| formula | space group | case | theory | result |
|---|---|---|---|---|
| ThN(100) [Fm$\bar{3}$m]/ScPO$_{4}$(100) [I4$_{1}$/amd] | - | - | ML-r2SCAN+rVV10 | interface dipole -1.06 eV |
| scandium titanium vanadium nitride ScTi$_{2}$V$_{2}$N$_{3}$ | P6$_{3}$/mmc, hexagonal | - | ML-DFT-r2SCAN | ρλ along the worst axis 41.7 ×10⁻¹⁶ Ω m² |
| tetragonal BaTiN2 | P4/nmm | - | ML-DFT-r2SCAN | second-order elastic constant C$_{33}$ 157 GPa |
| indium fluoride InF$_{3}$ | R$\bar{3}$c, rhombohedral | at 300 K | ML-DFT-r2SCAN | median mean free path (MFP) of heat-conducting phonons 12.5 nm |